Machine-learning estimates, not calculations

Q: What does ML-predicted r²SCAN+rVV10 give for Pm-3m LuMg(111) on P63/mmc InSe(0001) (remark: this method failed a lab check: work of separation)?
A: The work of separation is 2.2 J/m².

Task: estimate the ML-predicted r²SCAN+rVV10 result for hexagonal ScB2(10-11)/B2 TbMg(100).
Answer: work of separation 2.6 J/m²

Task: estimate the ML-predicted r²SCAN+rVV10 result for cubic V3Si(100)/monoclinic Ga2O3(100) (remark: this method failed a lab check: work of separation).
Answer: work of separation 1.4 J/m²

Q: What does ML-predicted r²SCAN+rVV10 give for rhombohedral NiS(10-11)/C40 NbGe2(0001)?
A: The work of separation is 2.1 J/m².

Q: What does ML-predicted r²SCAN+rVV10 give for cubic LaMg2(111)/trigonal La2O2S(0001) (remark: this method failed a lab check: work of separation)?
A: The work of separation is 0.9 J/m².

Task: estimate the ML-predicted r²SCAN+rVV10 result for P63/mmc NbSe2(0001) on R-3m Y2C(10-14).
Answer: work of separation 2 J/m²

Task: estimate the ML-predicted r²SCAN+rVV10 result for I41md NbAs(001) on P213 CoSi(100).
Answer: work of separation 4.1 J/m²

Q: What does ML-predicted r²SCAN+rVV10 give for cubic HoTl(111)/trigonal HfS2(0001) (remark: this method failed a lab check: work of separation)?
A: The work of separation is 1.4 J/m².

Q: What does ML-predicted r²SCAN+rVV10 give for Fm-3m SrO(100) on Pnma SrCO3(101)?
A: The work of separation is 0.7 J/m².

Q: What does ML-predicted r²SCAN+rVV10 give for tetragonal BaO2(110)/L-Mg2NF(001)?
A: The work of separation is 1 J/m².

Task: estimate the ML-predicted r²SCAN+rVV10 result for hexagonal VP(10-10)/cubic GaSb(110) (remark: this method failed a lab check: work of separation).
Answer: work of separation 1.3 J/m²

Q: What does ML-predicted r²SCAN+rVV10 give for cubic Ir3Ge7(110)/skutterudite IrAs3(110) (remark: this method failed a lab check: work of separation)?
A: The work of separation is 2.3 J/m².

Task: estimate the ML-predicted r²SCAN+rVV10 result for Fd-3m Gd2Ti2O7(100) on P4/mbm RbAlF4(001).
Answer: work of separation 0.5 J/m²

Task: estimate the ML-predicted r²SCAN+rVV10 result for TiN(001) on Al-ended Nb2AlC(0001) (211 MAX structure) (remark: this method has passed no lab check, and failed one on pairs that react).
Answer: work of separation 1.7 J/m²

Task: estimate the ML-predicted r²SCAN+rVV10 result for rhombohedral InSe(0001)/cubic RbAu(110).
Answer: work of separation 0.3 J/m²

Task: estimate the ML-predicted r²SCAN+rVV10 result for β′-NbRu(101)/tetragonal ZrH2(112).
Answer: work of separation 2.9 J/m²